Within ML-DFT (r2SCAN), Rh and Fe on each other's sites in Fe7Rh in Im-3m (charge: 0) is found to have an antisite pair formation energy (nearby sites) of -0.09 eV.

Within ML-DFT (r2SCAN), the niobium–vanadium anti-site defect pair in SrNb2V2O11 (strontium niobium vanadium oxide) in R-3m, No. 166 (charge: 0) is found to have an antisite pair formation energy (nearby sites) of 1.64 eV.

Within ML-DFT (r2SCAN), the sodium–sulfur anti-site defect pair in Na2Mn2TiS6 (sodium manganese titanium sulfide) in C2/m, No. 12 (charge: 0) is found to have an antisite pair formation energy (nearby sites) of 2.43 eV.

The antimony–ruthenium anti-site defect pair in Ru2InSb5 (ruthenium indium antimonide) in P2_1/c, No. 14 (charge: 0) was studied in ML-DFT (r2SCAN), where its antisite pair formation energy (nearby sites) equals 3.82 eV.

Within ML-DFT (r2SCAN), the chromium–zinc anti-site defect pair in intermetallic CrZn in P2_13, No. 198 (charge: 0) is found to have an antisite pair formation energy (nearby sites) of 0.80 eV.

Zr and Ni on each other's sites in NiZr2S4 in Fd-3m (charge: 0) was studied in ML-DFT (r2SCAN), where its antisite pair formation energy (nearby sites) equals 2.61 eV.

The silver–aluminum anti-site defect pair in intermetallic CaAg2Al3 in P6/mmm, No. 191 (charge: 0) was studied in ML-DFT (r2SCAN), where its antisite pair formation energy (nearby sites) equals 0.42 eV.

The germanium–carbon anti-site defect pair in Hf4GeC2 in Cmcm, No. 63 (charge: 0) was studied in ML-DFT (r2SCAN), where its antisite pair formation energy (nearby sites) equals 3.63 eV.

Mo and W on each other's sites in WMoO4 in P-6m2 (charge: 0) was studied in ML-r2SCAN+rVV10, where its antisite pair formation energy (nearby sites) equals -0.17 eV.

Within ML-DFT (r2SCAN), the gold–lithium anti-site defect pair in intermetallic Li3Au4 in R-3, No. 148 (charge: 0) is found to have an antisite pair formation energy (nearby sites) of 0.82 eV.

Within ML-DFT (r2SCAN), the arsenic–silicon anti-site defect pair in Si4As3P3Pd2 in Pbcn, No. 60 (charge: 0) is found to have an antisite pair formation energy (nearby sites) of 1.05 eV.

Within ML-DFT (r2SCAN), Al and Mn on each other's sites in VMnFeAl in F-43m (charge: 0) is found to have an antisite pair formation energy (nearby sites) of 0.08 eV.